Q: What does ML-DFT (r2SCAN) give for Fe2RhGe (F-43m)?
A: The unscreened intraband plasma energy is 5.43 eV.

Task: estimate the ML-r2SCAN+U result for potassium manganese fluoride (K<sub>3</sub>Mn<sub>4</sub>F<sub>12</sub>) (Im-3m).
Answer: unscreened intraband plasma energy 1.94 eV

Q: What does ML-r2SCAN+rVV10 give for BiSbS (P4/nmm)?
A: The unscreened intraband plasma energy is 2.88 eV.

Task: estimate the ML-DFT (r2SCAN) result for WRh<sub>6</sub>Zn<sub>5</sub> intermetallic (Cmmm).
Answer: unscreened intraband plasma energy 3.65 eV

Task: estimate the ML-DFT (r2SCAN) result for Ca2Yb3Ni2Sn2Pd4 (P3m1).
Answer: unscreened intraband plasma energy 2.68 eV

Q: What does ML-DFT (r2SCAN) give for WMnMgIr (Pmmm)?
A: The unscreened intraband plasma energy is 3.59 eV.

Task: estimate the ML-DFT (r2SCAN) result for Sr7Co5AgPd8Au35 (I-4m2).
Answer: unscreened intraband plasma energy 3.18 eV

Task: estimate the ML-DFT (r2SCAN) result for Ti<sub>3</sub>Pt<sub>2</sub>Zn intermetallic (Pmma).
Answer: unscreened intraband plasma energy 3.12 eV